Surrogate-model predictions for known or invented materials (not calculations)

With ML-HSE06+SOC, we obtain for the CdSe0.1875S0.8125/Al0.375In0.625As heterojunction, strained to InP (001) (remark: this method failed a lab check) a CBM of In0.625Al0.375As relative to CdS0.8125Se0.1875 of 0.3 eV.
With ML-r2SCAN meta-GGA, we obtain for the (01-12) facet of BaZn(CO3)2 [R-3] (from the bulk band edges) an ionisation energy of 7.0 eV.
Calculations on an Y3Pt electrode on a-Al2O3, with 7 interfacial O atoms per nm² with ML-r2SCAN meta-GGA (remark: a learned potential made the glass) yield a W_sep (unrelaxed) of 3.1 J/m2.
Calculations on Mo2B on AlN(10-10) with ML-r2SCAN meta-GGA yield an interfacial energy of 2.9 J/m2.